# Properties predicted by machine learning for materials that may not exist (not calculations)

compound	symmetry	method	result
Zn₉Cr₃In₄Au₈	P4/mmm, no. 123	ML-r2SCAN meta-GGA	smallest principal Drude plasma energy ħω_p 3.75 eV
Sr₂Zn₄GaAl₃	P-4m2, no. 115	ML-r2SCAN meta-GGA	LSPR quality factor −ε′/ε″ (λ = 633 nm) 0.14
Sb2Se5	Fdd2	ML-r2SCAN+rVV10	hole effective mass along the c axis 2.68 m₀
HfPd₆Ge₅	Cmmm, no. 65	ML-r2SCAN meta-GGA	smallest intraband plasma frequency 3.58 eV
LiAlPH	P4/nmm	ML-r2SCAN shifted to the HSE06 gap	n∞ 2.52
Ca₄ZnRh₃O₁₂	R32, no. 155	ML-r2SCAN meta-GGA	real part of the relative permittivity at 633 nm 3.1
AgBGeS₃	Cmcm, no. 63	ML-r2SCAN meta-GGA	effective hole mass for density of states calculations 2.04 m₀
SrRhPdGa₂	I-4m2, no. 119	ML-r2SCAN meta-GGA	imaginary part of the relative permittivity at 633 nm 16.8
ZnPt2S3	P-3m1	ML-r2SCAN meta-GGA	interband imaginary permittivity ε″ at 5 eV 7.53
Pd₄SbBi	Cmc2₁, no. 36	ML-r2SCAN meta-GGA	E_coh 3.88 eV atom⁻¹
Nd2O2Se	P1	ML-r2SCAN shifted to the HSE06 gap	direct absorption coefficient at 589 nm 0.0 per μm
AcTiMoO₆	P312, no. 149	ML-r2SCAN+U shifted to the HSE06 gap	real part of the refractive index at 589 nm with the electric field perpendicular to c 2.38
Th₂Ni₂AsC	Immm, no. 71	ML-r2SCAN meta-GGA	modulus of hydrostatic compression 139 GPa
TaNiMgZn	I-4m2	ML-r2SCAN meta-GGA	interband imaginary permittivity ε″ at 5 eV 9.0
Sc₂CrMoO₆	R3, no. 146	ML-r2SCAN+U	in-plane (ab) hole effective mass 9.4 m₀
Ra4Nb2WO12	R3m	ML-r2SCAN+rVV10	E_coh 6.42 eV atom⁻¹